Estimated by a model fitted to DFT

estimated r²SCAN+rVV10 run on Pd3B (010)/LaMg (111) interface finished: work of separation = 3.61 J/m²
estimated r²SCAN+rVV10 run on Cr (100)/Al4CO4 (010) interface (remark: this method failed a lab check: work of separation) finished: work of separation = 1.06 J/m²
estimated r²SCAN+rVV10 run on Fddd TiSi2(010) on I41md TaP(001) finished: work of separation = 4.12 J/m²
estimated r²SCAN+rVV10 run on Co2AlSi2 (11-20)/TbN (100) interface (remark: this method failed a lab check: work of separation) finished: work of separation = 1.72 J/m²
estimated r²SCAN+rVV10 run on HoHg (100)/Sr4As2O (001) interface (remark: this method failed a lab check: work of separation) finished: work of separation = 1.25 J/m²
estimated r²SCAN+rVV10 run on Cmcm Nb2B3(010) on Fm-3m KBr(110) (remark: this method failed a lab check: work of separation) finished: work of separation = 0.53 J/m²
estimated r²SCAN+rVV10 run on Pm-3m LaPb3(100) on Pm-3m ScRh3(100) finished: work of separation = 3.19 J/m²
estimated r²SCAN+rVV10 run on FeP2 (010)/AlN (11-20) interface finished: work of separation = 2.07 J/m²